In$_{0.375}$Ga$_{0.625}$As$_{0.375}$Sb$_{0.625}$/Hg$_{0.0625}$Zn$_{0.9375}$Se$_{0.125}$Te$_{0.875}$ heterostructure, (001) orientation, at the in-plane lattice constant of GaSb
functional: ML-HSE06 with spin–orbit coupling
remark: this method failed a lab check
barrier height for holes going from In$_{0.375}$Ga$_{0.625}$As$_{0.375}$Sb$_{0.625}$ to Hg$_{0.0625}$Zn$_{0.9375}$Se$_{0.125}$Te$_{0.875}$: 0.54 eV

NaAlMo2O8 (C2/c)
functional: ML-DFT-r2SCAN
formation energy: -2.41 eV per atom

Sn(100) contact to ML BiOBr
functional: ML-r2SCAN+rVV10
work of adhesion W$_{adh}$ for rigid separation: 0.28 J/m²

nickel orthophosphate (P2$_1$/c), Ni vacancy hopping, ion charge: 2, path: the easiest
functional: ML-r2SCAN+U on a learned potential's paths
migration barrier: 1.53 eV

a-Ga$_{17}$Ge$_{28}$S$_{33}$Se$_7$Si$_{15}$
functional: ML-r2SCAN+D3
remark: a learned potential made the glass
energy of formation (E$_{form}$): -0.26 eV per atom

amorphous Sn69Te31 oxide
functional: ML-DFT-r2SCAN
remark: a learned potential made the glass
total dielectric constant (electronic + ionic): 15.5

ordered Sr$_{0.5}$Ca$_{0.5}$Si$_{0.5}$Ge$_{0.5}$O$_3$ (C2/c)
functional: ML-DFT-r2SCAN
predicted electronic band gap: 4.32 eV

Ac$_2$Se$_3$ (Pnma)
functional: ML-DFT-r2SCAN
remark: without LO-TO splitting
maximum zone-center phonon frequency (no LO-TO splitting): 184 cm⁻¹

film of ScSb(100) (Fm$\bar{3}$m) on SiO$_2$(01$\bar{1}$1) (P3$_2$21)
functional: ML-r2SCAN+rVV10
remark: this method failed a lab check
W$_{sep}$: 1.17 J/m²

Sr$_4$CuAl (P4/mmm)
functional: ML-DFT-r2SCAN
predicted electronic band gap: 0.00 eV

V4Mo3Al (Fm-3m)
functional: ML-DFT-PBEsol
predicted electronic band gap: 0.00 eV

Na$_3$SbO$_3$ (I$\bar{4}$3m), substitutional Ni impurity at the Na site
functional: ML-r2SCAN with HSE06 band edges
remark: further charges may be stable
transition level ε(1-/0) measured from the VBM: 3.45 eV